Surrogate-model predictions

Formula	Method	Remark	Ideal work of separation [J/m2]
I4/mmm In(101) on R-3c Cr2O3(0001)	ML-estimated r2SCAN+rVV10	this method failed a lab check: work of separation	1.3
CoAl (111) (Pm-3m)/TiSe2 (0001) (P-3m1) interface	ML-estimated r2SCAN+rVV10	-	1.8
Mg (0001) (P63/mmc)/SrH2 (011) (Pnma) interface	ML-estimated r2SCAN+rVV10	this method failed a lab check: work of separation	0.7
LaRh2 (100) (Fd-3m)/ZnGa2Se4 (100) (I-4) interface	ML-estimated r2SCAN+rVV10	this method failed a lab check: work of separation	2
NiAl (110) bonded to Al-terminated Ta2AlC (0001)	ML-estimated r2SCAN+rVV10	this method has passed no lab check, and failed one on pairs that react	3.1
Fe(110) on V-ended V3Si(111) (A15 structure)	ML-estimated r2SCAN+rVV10	this method has passed no lab check, and failed one on pairs that react	4.9
VB (001) (Cmcm)/Pd (110) (Fm-3m) interface	ML-estimated r2SCAN+rVV10	-	5.3
ScNi2 (111) (Fd-3m)/Ru5Si3 (100) (Pbam) interface	ML-estimated r2SCAN+rVV10	-	4.6
RuO2 (110) (P42/mnm)/TbNiSb (110) (F-43m) interface	ML-estimated r2SCAN+rVV10	this method failed a lab check: work of separation	2.9
YSi2 (11-20) (P6/mmm)/Ag (100) (Fm-3m) interface	ML-estimated r2SCAN+rVV10	-	1.7
Ti3AlC2 (0001) (P63/mmc)/CuAlSe2 (110) (I-42d) interface	ML-estimated r2SCAN+rVV10	this method failed a lab check: work of separation	2.7
Zn (0001) bonded to BeO (11−20)	ML-estimated r2SCAN+rVV10	this method failed a lab check: a work of adhesion's change between two substrates	0.3
R-3 ZnTiO3(10-14) on C2/c LiTa3O8(110)	ML-estimated r2SCAN+rVV10	-	1.1
Li (110) (Im-3m)/Ba3MgNb2O9 (11-20) (P-3m1) interface	ML-estimated r2SCAN+rVV10	this method failed a lab check: work of separation	1.4
Fm-3m Fe3Al(100) on Pnma ZrPtGe(101)	ML-estimated r2SCAN+rVV10	-	4
MgAu (100) (Pm-3m)/BaSe (100) (Fm-3m) interface	ML-estimated r2SCAN+rVV10	this method failed a lab check: work of separation	0.8